Estimates, from a fitted model

Columns: ML-estimated band gap [electronvolts]; ML-estimated volume modulus [GPa]; ML-estimated elastic modulus [GPa]
PbS0.86Se0.14 0.42 52 72
K2CdGeSe4 (I-4) 2.51 22.8 30
Ga₃.₆Rh₀.₄Bi₂O₉ (Pbam, #55) 2.27 99 130
Ba₂ScCrO₅ 2.54 117 150
Os₀.₈₅Mg₀.₁₅AsS 1.26 140 180
CsTbSe₂ 2.93 38.7 57
As₄Sb₃Ga₇ 0.78 67 100
K₂Fe₂Se₅ 0.92 18.8 23